Estimates for ideal, clean interfaces

formula, method, remark, work of separation [J/m²]
Fm-3m Ac(100) on F-43m CdS(110), ML-r2SCAN+rVV10, this method failed a lab check: work of separation, 1.79
orthorhombic CaAg (010)/orthorhombic Pt₃Ge₂ (101), ML-r2SCAN+rVV10, -, 2.31
tetragonal Nb₅Te₄ (100)/tetragonal Hf₃Si₂ (110), ML-r2SCAN+rVV10, -, 2.72
Fm-3m NaI(100) on F-43m ZnSe(100), ML-r2SCAN+rVV10, -, 0.27
cubic PbS (100)/orthorhombic perovskite KNbO₃ (100), ML-r2SCAN+rVV10, -, 0.32
monoclinic ZrTe₃ (001)/cubic Mg₃P₂ (100), ML-r2SCAN+rVV10, this method failed a lab check: work of separation, 0.39
Ir (111) in contact with ilmenite-type MgTiO₃ (0001), ML-r2SCAN+rVV10, this method failed a lab check: a work of adhesion's change between two substrates, 0.99
Ce (001) in contact with TiSi-terminated Mn5Si3-type Ti₅Si₃ (0001), ML-r2SCAN+rVV10, "this method has passed no lab check, and failed one on pairs that react", 2.75
Pm-3n V3Si(110) on I4/m Nb4N5(001), ML-r2SCAN+rVV10, -, 4.01
zircon-type HfSiO₄ (100)/orthorhombic KAs (010), ML-r2SCAN+rVV10, -, 0.55
cubic CoSi₂ (111)/orthorhombic Hf₃AlN (001), ML-r2SCAN+rVV10, -, 3.18
antifluorite Rh₂P (100)/tetragonal Ba₂CaWO₆ (110), ML-r2SCAN+rVV10, this method failed a lab check: work of separation, 1.74
hexagonal NiAs (10-10)/cubic perovskite RbCaF₃ (110), ML-r2SCAN+rVV10, this method failed a lab check: work of separation, 0.37
Cu3Au-type VIr₃ (100)/orthorhombic PtO₂ (100), ML-r2SCAN+rVV10, this method failed a lab check: work of separation, 5.06
hexagonal Ti (0001)/rhombohedral Bi₄Te₃ (10-14), ML-r2SCAN+rVV10, this method failed a lab check: work of separation, 2.63
cubic ScPd₃ (100)/hexagonal MgB₂ (10-11), ML-r2SCAN+rVV10, -, 3.25